## Y2(CN2)NBr [Cmmm, no. 65]
ML-r²SCAN shifted to the HSE06 gap results
optical absorption edge at 1 μm⁻¹ (direct transitions only): 3.83 eV